Surrogate-model predictions

Compound	Symmetry	Case	Theory	Remark	Result
HfZrO4	Pc	oxygen interstitial beside an As_Zr substitution, an ordered alloy	ML-predicted HSE06	shallow levels aren't counted	+2/+1 level relative to the VBM 0.75 eV
4H-SiC	-	Zr on Si's site next to interstitial Be	ML-predicted HSE06	shallow levels aren't counted	0/-1 charge-state transition energy above the VBM 2.83 eV
alpha-Al2O3	R-3c	nearest-neighbour pair of the Be_Al substitutional defect and Ge at a site normally held by Al	ML-predicted HSE06	shallow levels aren't counted	+1/0 level, VBM-referenced 0.7 eV
rutile (TiO2)	-	Al on Ti's site next to C on Ti's site	ML-estimated HSE06	shallow levels aren't counted	energy of the +1/0 transition above the valence band top 0.55 eV
monoclinic HfO2	-	interstitial Mn directly beside the Nb_Hf substitutional defect	ML-predicted HSE06	shallow levels aren't counted	0/-1 level relative to the VBM 4.37 eV
alpha-quartz SiO2	P3221	nearest-neighbour pair of the Sb_Si substitutional defect and interstitial Cu	estimated HSE06	shallow levels aren't counted	thermodynamic +3/+2 level above the valence band 0.54 eV
cubic BN	-	Ga_B-Li_i pair	ML-HSE06	shallow levels aren't counted	transition level above valence band (0/-1) 5.08 eV
rhombohedral LaAlO3	-	nearest-neighbor pair of the lanthanum vacancy and lanthanum at an aluminum site	ML-estimated HSE06	shallow levels aren't counted	energy of the +2/+1 transition above the valence band top 0.39 eV